Surrogate-model predictions

{"compound": "face-centered cubic Ni(100) with a rhombohedral NiS(02-21) overlayer", "method": "estimated r²SCAN+rVV10", "work of separation W_sep [J/m^2]": 2.9}
{"compound": "rhombohedral CsICl2(01-12) with an orthorhombic FeB(110) overlayer", "method": "estimated r²SCAN+rVV10", "remark": "this method failed a lab check: work of separation", "work of separation W_sep [J/m^2]": 0.9}
{"compound": "orthorhombic Ag2SO4(001) with a hexagonal VB2(10-11) overlayer", "method": "estimated r²SCAN+rVV10", "remark": "this method failed a lab check: work of separation", "work of separation W_sep [J/m^2]": 1.34}
{"compound": "cubic PbS(100) with a wurtzite CuI(10-10) overlayer", "method": "estimated r²SCAN+rVV10", "work of separation W_sep [J/m^2]": 0.36}
{"compound": "Zn(0001) on Mo-terminated A15-type Mo3Si(001)", "method": "estimated r²SCAN+rVV10", "remark": "this method has passed no lab check, and failed one on pairs that react", "work of separation W_sep [J/m^2]": 2.98}
{"compound": "Pm-3m HoRh(110) on Pm-3m MgAg(100)", "method": "estimated r²SCAN+rVV10", "work of separation W_sep [J/m^2]": 2.13}
{"compound": "P63/mmc Mo2GaC(0001) on P4/mmm FePd(001)", "method": "estimated r²SCAN+rVV10", "work of separation W_sep [J/m^2]": 5.15}
{"compound": "trigonal MgO2H2(0001) with a trigonal Hf2N2S(0001) overlayer", "method": "estimated r²SCAN+rVV10", "work of separation W_sep [J/m^2]": 0.51}